According to an ML model of a learned potential, amorphous Ti65Se35 oxide has a density of 4.03 g/cm³.

At the ML-r²SCAN and r²SCAN+rVV10 level, Cd₂P₂Se₆ [C2/m] shows an electronic permittivity of 7.27.

According to ML-r²SCAN+rVV10, LuGdRbCsO₄ [Pmma] has a shear modulus of 48.9 GPa.

According to an ML model of a dielectric-dependent hybrid + spin-orbit coupling, the junction between β-(AlₓIn₁₋ₓ)₂O₃ (x = 0.75) and β-AlGaO₃ on β-Al₂O₃(2̄01) (remark: this method failed a lab check) has a hole barrier from the first layer into the second of 0.25 eV.

According to ML-DFT (r2SCAN), Mo₆AlS₈ [P1] has a bulk modulus of 73 GPa.

At the ML-DFT (r2SCAN) level, Sb₅O₇I [P3] shows a shear modulus of 13.6 GPa.

At the ML-DFT (r2SCAN) level, Pd in dilute solid solution in V [Pm3̄n] shows a heat of solution from its element of -1.08 eV.

According to ML-r²SCAN+rVV10, amorphous Ge8Te92 (remark: a learned potential made the glass) has a formation energy of 0.12 eV/atom.

At the ML-r²SCAN+rVV10 level, Bi₉Cd₇ZrSb₇ [P4₂/mnm] shows a formation energy of -0.02 eV/atom.

At the ML-r²SCAN+U+rVV10 level, V₄HgO₁₀ [C2/m] shows a predicted band gap of 0.13 eV.

According to ML-DFT (r2SCAN), Hf4V6Cu4Ni2Rh [R-3m] has a shear modulus of 71 GPa.

At the ML-r²SCAN with HSE06's shift level, amorphous Hf–Mg–O–N (26.5 at.% Hf, 15.6 at.% Mg, 36.5 at.% O and 21.4 at.% N) (remark: a learned potential made the glass; this method failed a lab check) shows a predicted Tauc gap of 3.64 eV.